Estimated by a model fitted to DFT

* SiC, interstitial Mo atoms [+2], 4H: ML-estimated r2SCAN migration energy 3.16 eV
* HfO2, Co_int [+3], monoclinic: ML-predicted r2SCAN kinetic barrier to long-range diffusion 3.74 eV